Estimated by a model fitted to DFT

| Crystal | Functional | Separation work [J/m^2] |
|---|---|---|
| R-3m KLaO2(10-14) on Pnma BaI2(100) | ML-predicted r²SCAN+rVV10 | 0.3 |